Estimated by a model fitted to DFT

* orthorhombic ScAlN<sub>2</sub> (100) [wurtzite (11-20)]/tetragonal ScVO<sub>4</sub> (110) interface: ML-r²SCAN+rVV10 work of separation 1.44 J/m²
* hexagonal Ni<sub>3</sub>N (0001)/orthorhombic CoGe<sub>2</sub> (111) interface: ML-r²SCAN+rVV10 work of separation 3.42 J/m²
* cubic SrS (100)/tetragonal BaO<sub>2</sub> (001) interface: ML-r²SCAN+rVV10 work of separation 0.42 J/m²
* orthorhombic Ir<sub>3</sub>Si<sub>4</sub> (100)/bcc Na (110) interface: ML-r²SCAN+rVV10 work of separation 1.51 J/m²
* R-3m NaLuS2(0001) on P-3m1 Tm2O2S(0001): ML-r²SCAN+rVV10 work of separation 0.55 J/m²
* MAX-phase Ti<sub>2</sub>GaN (0001)/α-Ga (001) interface: ML-r²SCAN+rVV10 work of separation 3.84 J/m²
* trigonal La<sub>2</sub>O<sub>3</sub> (0001)/rhombohedral KErS<sub>2</sub> (0001) interface: ML-r²SCAN+rVV10 work of separation 0.28 J/m²
* rhombohedral Y<sub>6</sub>WO<sub>12</sub> (11-20)/hexagonal MoS<sub>2</sub> (0001) interface: ML-r²SCAN+rVV10 work of separation 0.45 J/m²
* P63/mmc Ti(0001) on R-3 BiI3(0001): ML-r²SCAN+rVV10 (remark: this method failed a lab check: work of separation) work of separation 1.56 J/m²
* cubic TiN (100)/tetragonal AgLaOS (102) interface: ML-r²SCAN+rVV10 (remark: this method failed a lab check: work of separation) work of separation 1.22 J/m²
* monoclinic BiO<sub>2</sub> (111)/rhombohedral Th<sub>3</sub>N<sub>4</sub> (0001) interface: ML-r²SCAN+rVV10 work of separation 3.37 J/m²
* cubic Nb<sub>3</sub>Sn (111)/CsCl-type PrCd (100) interface: ML-r²SCAN+rVV10 work of separation 2.72 J/m²
* hexagonal Tc (0001)/rhombohedral BaGeF<sub>6</sub> (01-12) interface: ML-r²SCAN+rVV10 (remark: this method failed a lab check: work of separation) work of separation 0.73 J/m²
* rhombohedral Ba<sub>2</sub>BiSbO<sub>6</sub> (01-12)/tetragonal AgGaSe<sub>2</sub> (101) interface: ML-r²SCAN+rVV10 work of separation 0.86 J/m²
* B<sub>27</sub>-TiB (210)/cubic La (111) interface: ML-r²SCAN+rVV10 work of separation 2.7 J/m²
* chalcopyrite AgAlTe<sub>2</sub> (110)/tetragonal Cu<sub>2</sub>HgSiTe<sub>4</sub> (110) interface: ML-r²SCAN+rVV10 work of separation 0.67 J/m²
* P-62m TaN(11-20) on Pm-3m BaMoO3(100): ML-r²SCAN+rVV10 work of separation 2.2 J/m²
* tetragonal Na<sub>2</sub>HgO<sub>2</sub> (001)/trigonal ZrS<sub>2</sub> (0001) interface: ML-r²SCAN+rVV10 work of separation 0.39 J/m²
* fcc Cu (111)/cubic VH<sub>2</sub> (110) interface: ML-r²SCAN+rVV10 work of separation 2.55 J/m²
* Y<sub>2</sub>Si<sub>2</sub>O<sub>7</sub> (110)/TiN (001) interface: ML-r²SCAN+rVV10 (remark: this method failed a lab check: a work of adhesion's change between two substrates) work of separation 0.95 J/m²
* Fm-3m Ni(110) on P213 FeSi(100): ML-r²SCAN+rVV10 (remark: this method failed a lab check: work of separation) work of separation 3.93 J/m²
* Fm-3m ThN(100) on Fm-3m HgPo(110): ML-r²SCAN+rVV10 work of separation 1.84 J/m²
* orthorhombic BaPd (010)/tetragonal KAlF<sub>4</sub> (001) interface: ML-r²SCAN+rVV10 (remark: this method failed a lab check: work of separation) work of separation 0.25 J/m²
* TaN (10-10) (P-6m2)/hexagonal VB<sub>2</sub> (10-11) interface: ML-r²SCAN+rVV10 work of separation 2.18 J/m²
* α-Ti<sub>3</sub>AlC<sub>2</sub> (0001)/rhombohedral Ti<sub>8</sub>C<sub>5</sub> (0001) interface: ML-r²SCAN+rVV10 work of separation 5.41 J/m²
* orthorhombic SiSe<sub>2</sub> (010)/rhombohedral LiRhO<sub>2</sub> (10-14) interface: ML-r²SCAN+rVV10 work of separation 0.63 J/m²
* cubic Mo<sub>3</sub>Ga (100)/α-GaGeTe (0001) interface: ML-r²SCAN+rVV10 (remark: this method failed a lab check: work of separation) work of separation 1.73 J/m²
* cubic Yb (100)/cubic GaP (100) interface: ML-r²SCAN+rVV10 (remark: this method failed a lab check: work of separation) work of separation 3.04 J/m²
* hexagonal TaB<sub>2</sub> (10-11)/CsCl-type HoHg (111) interface: ML-r²SCAN+rVV10 work of separation 2.45 J/m²
* cubic ScAs (100)/hexagonal MgB<sub>2</sub> (0001) interface: ML-r²SCAN+rVV10 work of separation 2.28 J/m²
* cubic NdB<sub>6</sub> (111)/hcp Lu (0001) interface: ML-r²SCAN+rVV10 work of separation 2.8 J/m²
* rhombohedral PtTe (0001)/tetragonal Sr<sub>2</sub>Nb<sub>5</sub>O<sub>9</sub> (001) interface: ML-r²SCAN+rVV10 work of separation 1.1 J/m²